Surrogate-model predictions

According to ML-estimated DFT-HSE06, P on In's site next to Si on O's site in bixbyite In2O3 in Ia-3 has a binding energy (positive if bound) for P_In^+2 + Si_O^-1 -> (P_In–Si_O)^+1 of 2.44 eV. According to surrogate DFT-HSE06, a Sc substitutional on Mg complexed with an Y substitutional on Mg in cubic MgO in No. 225 has a binding energy (positive if bound) for neutral pair from neutral constituents of 0.6 eV. At the estimated DFT-HSE06 level, an As substitutional on Ti complexed with a Mo substitutional on Sr in tetragonal TiSrO3 shows a binding energy (positive if bound) for EF at midgap of 0.12 eV. According to ML-DFT-HSE06, P on Si's site next to interstitial H in diamond cubic Si in Fd-3m has a binding energy (positive if bound) for EF at midgap of 0.5 eV.